Predictions of a model fitted to DFT for known or invented materials (not first-principles results).

VN(100) (Fm-3m)/CrSBr(001) (Pmmn) was studied in ML-r²SCAN+rVV10 with HSE06 band edges (remark: this method failed a lab check), where its Schottky barrier to the conduction band equals 0.18 eV.
Within ML-r²SCAN+rVV10 with HSE06 band edges, TiRu(110) (Pm-3m)/YAlO3(100) (Pnma) (remark: this method failed a lab check) is found to have a Schottky barrier to the conduction band of 2.75 eV.
Pm-3m TiIr3(100) on Fm-3m KF(100) was studied in ML-r²SCAN+rVV10 with HSE06 band edges (remark: this method failed a lab check), where its Schottky barrier to the conduction band equals 1.88 eV.
Within ML-r²SCAN+rVV10 with HSE06 band edges, LaRh(001) (Cmcm)/Ca3PN(110) (Pm-3m) (remark: this method failed a lab check) is found to have a Schottky barrier to the conduction band of 0.83 eV.
Within ML-r²SCAN+rVV10 with HSE06 band edges, Fm-3m Pd(100) on Fm-3m GeTe(100) (remark: this method failed a lab check) is found to have a Schottky barrier to the conduction band of 0.39 eV.
Within ML-r²SCAN+rVV10 with HSE06 band edges, ZrB12(111) (Fm-3m)/HfS2(0001) (P-3m1) (remark: this method failed a lab check) is found to have a Schottky barrier to the conduction band of 0.29 eV.
V2AlC(10-10) (P63/mmc)/AgScSe2(0001) (P-3m1), fit 2 was studied in ML-r²SCAN+rVV10 with HSE06 band edges (remark: this method failed a lab check), where its Schottky barrier to the conduction band equals 0.57 eV.
Within ML-r²SCAN+rVV10 with HSE06 band edges, Pd2Si(11-21) (P-62m)/Si3Ge(112) (P-4m2) [diamond structure (110)] (remark: this method failed a lab check) is found to have a Schottky barrier to the conduction band of 0.51 eV.
Within ML-r²SCAN+rVV10 with HSE06 band edges, ScB12(110) (Fm-3m)/BaCO3(001) (Pnma), fit 2 (remark: this method failed a lab check) is found to have a Schottky barrier to the conduction band of 1.61 eV.
Within ML-r²SCAN+rVV10 with HSE06 band edges, FeCo(110) (Pm-3m)/AlGaN2(100) (Pmc21) [wurtzite (11-20)] (remark: this method failed a lab check) is found to have a Schottky barrier to the conduction band of 1.94 eV.
Within ML-r²SCAN+rVV10 with HSE06 band edges, SrPd2(110) (Fd-3m)/PbS(110) (Fm-3m) (remark: this method failed a lab check) is found to have a Schottky barrier to the conduction band of -0.09 eV.
Within ML-r²SCAN+rVV10 with HSE06 band edges, SrPd2(100) (Fd-3m)/LaNbO4(110) (C2/c) (remark: this method failed a lab check) is found to have a Schottky barrier to the conduction band of 1.01 eV.
MgPd(100) (Pm-3m)/MgF2(110) (P42/mnm) was studied in ML-r²SCAN+rVV10 with HSE06 band edges (remark: this method failed a lab check), where its Schottky barrier to the conduction band equals 2.24 eV.
Within ML-r²SCAN+rVV10 with HSE06 band edges, CoSi(111) (P213)/BiF3(101) (Pnma) (remark: this method failed a lab check) is found to have a Schottky barrier to the conduction band of 1.56 eV.
Within ML-r²SCAN+rVV10 with HSE06 band edges, IrSi(010) (Pnma)/SrH2(001) (Pnma), fit 3 (remark: this method failed a lab check) is found to have a Schottky barrier to the conduction band of 1.12 eV.
Within ML-r²SCAN+rVV10 with HSE06 band edges, Ag2F(10-10) (P-3m1)/BiAlO3(11-20) (R3c) (remark: this method failed a lab check) is found to have a Schottky barrier to the conduction band of 1.67 eV.
Within ML-r²SCAN+rVV10 with HSE06 band edges, PdTe2(0001) (P-3m1)/Zr3GeO8(001) (I-42m) (remark: this method failed a lab check) is found to have a Schottky barrier to the conduction band of 1.92 eV.
Fm-3m Co2FeAl(110) on P21/c CaTiSiO5(100) was studied in ML-r²SCAN+rVV10 with HSE06 band edges (remark: this method failed a lab check), where its Schottky barrier to the conduction band equals 0.59 eV.
YPt3(111) (Pm-3m)/MgSe(100) (Fm-3m) was studied in ML-r²SCAN+rVV10 with HSE06 band edges (remark: this method failed a lab check), where its Schottky barrier to the conduction band equals 0.69 eV.
NiS(10-11) (R3m)/RbNdS2(0001) (R-3m) was studied in ML-r²SCAN+rVV10 with HSE06 band edges (remark: this method failed a lab check; 4f levels left out), where its Schottky barrier to the conduction band equals 2.89 eV.
Re(10-10) (P63/mmc)/BN(0001) (P63/mmc) was studied in ML-r²SCAN+rVV10 with HSE06 band edges (remark: this method failed a lab check), where its Schottky barrier to the conduction band equals 2.38 eV.
Within ML-r²SCAN+rVV10 with HSE06 band edges, ZrN(100) (Fm-3m)/SiS2(100) (Ibam) (remark: this method failed a lab check) is found to have a Schottky barrier to the conduction band of 0.64 eV.
BaNb7O9(001) (P4/mmm)/Bi2OS2(001) (P4/nmm) was studied in ML-r²SCAN+rVV10 with HSE06 band edges (remark: this method failed a lab check), where its Schottky barrier to the conduction band equals -0.65 eV.
Within ML-r²SCAN+rVV10 with HSE06 band edges, NiSb2(110) (Pnnm)/ScBO3(10-11) (R-3c) (remark: this method failed a lab check) is found to have a Schottky barrier to the conduction band of 2.51 eV.
Within ML-r²SCAN+rVV10 with HSE06 band edges, CoSn2(100) (I4/mcm)/YScO3(100) (Pnma) (remark: this method failed a lab check) is found to have a Schottky barrier to the conduction band of 2.71 eV.
AuSn(0001) (P63/mmc)/LaSF(001) (P4/nmm) was studied in ML-r²SCAN+rVV10 with HSE06 band edges (remark: this method failed a lab check), where its Schottky barrier to the conduction band equals -0.07 eV.
Ta2C(0001) (P-3m1)/B(01-12) (R-3m) was studied in ML-r²SCAN+rVV10 with HSE06 band edges (remark: this method failed a lab check), where its Schottky barrier to the conduction band equals 1.18 eV.
Within ML-r²SCAN+rVV10 with HSE06 band edges, TiB2(0001) (P6/mmm)/Bi2Sn2O7(110) (Fd-3m) (remark: this method failed a lab check) is found to have a Schottky barrier to the conduction band of 0.91 eV.
Pm-3m Ti3InN(100) on I-42d ZnSiAs2(100) was studied in ML-r²SCAN+rVV10 with HSE06 band edges (remark: this method failed a lab check), where its Schottky barrier to the conduction band equals 1.18 eV.
In(110) (I4/mmm)/Ba2PbO4(001) (I4/mmm) was studied in ML-r²SCAN+rVV10 with HSE06 band edges (remark: this method failed a lab check), where its Schottky barrier to the conduction band equals -0.19 eV.
Cr2AlC(10-10) (P63/mmc)/BeS(111)A (F-43m), fit 3 was studied in ML-r²SCAN+rVV10 with HSE06 band edges (remark: this method failed a lab check), where its Schottky barrier to the conduction band equals 1.66 eV.
Within ML-r²SCAN+rVV10 with HSE06 band edges, P63mc MoN(10-10) on Fd-3m MgAl2O4(110) (remark: this method failed a lab check) is found to have a Schottky barrier to the conduction band of 3.09 eV.